Machine-learning estimates, not calculations

ML-predicted HSE06 predicts that the B_Al-V_Al complex in θ-Al2O3 (space group C2/m) has a binding energy for B_Al(+1) + v_Al(+1) → B_Al–v_Al(+2) of 0.14 eV.
ML-estimated HSE06 predicts that a nearest-neighbor pair of interstitial Ni and interstitial Fe in silicon has a defect-pair binding energy for Fe_i(+1) + Ni_i(0) → Fe_i–Ni_i(+1) of 0.18 eV.
ML-HSE06 gives a complex of a B atom occupying a Si site and Te substituting for C in 4H-SiC (space group P63mc) a stabilization energy of the pair in B_Si(-1) + Te_C(+2) → B_Si–Te_C(+1) of 2.45 eV.
ML-estimated HSE06 predicts that a nearest-neighbor pair of phosphorus at an oxygen site and lanthanum on the hafnium site in monoclinic HfO2 has a pair binding energy (La_Hf(-1) + P_O(-1) → La_Hf–P_O(-2)) of -0.11 eV.